Estimates, from a fitted model

# ML-estimated thermal conductivity [W/(m K)]; ML-estimated bulk modulus [gigapascals]; ML-estimated melting point [K]; ML-estimated enthalpy of formation from the elements [eV/atom]; ML-estimated atomic volume [Å³]
As4Cd2Cu5O17 = 2.76, 67, 1266, -1.25, 12.4
PrBiSe3 = 0.66, 54, 1383, -1.23, 27
O11Sc4SiSr3 = 2.55, 139, 2178, -3.67, 12.9
ScAgTe2 = 1.00, 46.8, 1322, -0.92, 27
Cl3I2K5 = 2.38, 15.5, 956, -2.03, 36
NaCl0.97Br0.03 = 4.61, 24.9, 1038, -2.13, 23
KO8PrW2 = 2.54, 95, 1588, -2.70, 14.0
PPtY = 13.4, 134, 1997, -1.40, 18.6
RbSe3Hg = 0.437, 19.3, 742, -0.56, 31
Br3INa3Tl = 0.52, 16.4, 746, -1.46, 32
Cl6MoTl2 = 0.87, 20.3, 738, -1.17, 26
BiCl8Hg2In = 0.413, 19.0, 585, -0.99, 28
RbZnP = 4.00, 38.5, 1199, -0.55, 26
GaSi2Y2 = 18.0, 89, 1725, -0.78, 20
AlSnTe3 = 0.67, 29.2, 893, -0.37, 32
Dy3FeO6 = 4.03, 157, 2201, -3.35, 13.3
V0.15As0.85 = 2.91, 63, 983, -0.16, 19.3
Mg2Sb2Y = 3.83, 46.5, 1617, -0.79, 28
Sr3Sb3B = 1.42, 33.6, 1297, -0.77, 32
Ba2C2Hf = 3.89, 42.8, 1672, -0.35, 25
GeH2Li2O10Si3 = 2.38, 62, 1083, -2.50, 10.8
Ca0.756Sr0.252Mg0.984Fe0.005Mn0.003C2O6 = 4.18, 98, 1271, -2.40, 10.7
Sc0.91Yb0.09AlO3 = 6.2, 225, 2141, -3.72, 9.4
Cd2SeTe = 3.36, 47.2, 1370, -0.60, 30
FeInS = 2.15, 61, 1057, -0.40, 18.6
RbCaBr3 = 0.85, 17.7, 970, -2.29, 35
Cs3Bi2I6Br3 = 0.201, 12.3, 869, -1.12, 44
AgGdO4Sn = 2.33, 130, 1567, -2.23, 14.2
F9Ge3Y = 1.14, 25.7, 630, -2.83, 15.9
OS = 4.33, 9.1, 289, -0.85, 19.5
SrRuF6 = 1.42, 49.6, 927, -2.81, 13.1
Co7Dy3O17Sn2 = 3.18, 168, 1865, -2.12, 11.3